In2HfO5 [Pnma, No. 62], temp. 300 K / ML-r²SCAN / phonon thermal conductivity 2.41 W m⁻¹ K⁻¹
Ga2S5 [Cmc2_1, No. 36], temp. 300 K / ML-r²SCAN+rVV10 / phonon thermal conductivity 4.7 W m⁻¹ K⁻¹
Cd2RhBiO6 [P2_1/c, No. 14], temp. 300 K / ML-r²SCAN / phonon thermal conductivity 2.26 W m⁻¹ K⁻¹
ordered AlSn0.5Si0.5As2 [Immm, No. 71], temp. 300 K / ML-r²SCAN / phonon thermal conductivity 5.4 W m⁻¹ K⁻¹
NpLiS2 [P212121], at 300 K / ML-r²SCAN / phonon thermal conductivity 2.30 W m⁻¹ K⁻¹
ZrIrAs [F-43m, No. 216], temp. 300 K / ML-r²SCAN / phonon thermal conductivity 13.4 W m⁻¹ K⁻¹
K5Cu3O4 [Cmcm, No. 63], temp. 300 K / ML-r²SCAN+U / phonon thermal conductivity 1.19 W m⁻¹ K⁻¹
ordered Ba0.75Ca0.25S [Cmmm, No. 65], temp. 300 K / ML-r²SCAN+rVV10 / phonon thermal conductivity 3.8 W m⁻¹ K⁻¹
SbSeCl [Pnma, No. 62], temp. 300 K / ML-r²SCAN+rVV10 / phonon thermal conductivity 1.35 W m⁻¹ K⁻¹
HfTi2O6 [Cm, No. 8], temp. 300 K / ML-r²SCAN / phonon thermal conductivity 2.70 W m⁻¹ K⁻¹
HgAl2Te4 [I-4, No. 82], temp. 300 K / ML-r²SCAN+rVV10 / phonon thermal conductivity 1.86 W m⁻¹ K⁻¹
CaCd2I2Cl4 [P2/c, No. 13], temp. 300 K / ML-r²SCAN+rVV10 / phonon thermal conductivity 0.82 W m⁻¹ K⁻¹
ordered K0.25Rb0.75FeF3 [Cmcm, No. 63], temp. 300 K / ML-r²SCAN+U / phonon thermal conductivity 1.37 W m⁻¹ K⁻¹
LaY2Sc3Se9 [Pnma, No. 62], temp. 300 K / ML-r²SCAN / phonon thermal conductivity 1.37 W m⁻¹ K⁻¹
ordered Si0.25Sn0.5Ge0.25Te [R3, No. 146], temp. 300 K / ML-r²SCAN / phonon thermal conductivity 1.25 W m⁻¹ K⁻¹
RaSr2Fe3Ag3F18 [P-1, No. 2], temp. 300 K / ML-r²SCAN+U / phonon thermal conductivity 0.85 W m⁻¹ K⁻¹